Rough figures, taken from calculations and perturbed at random

A pair made of Ge on the Al site and an O monovacancy in alpha-Al$_2$O$_3$ [R-3c] was studied in approximate hybrid DFT (HSE06) (remark: Ge_Al–v_O can rearrange into a lower defect), where its transition level below conduction band (+3/+1) equals 5.84 eV.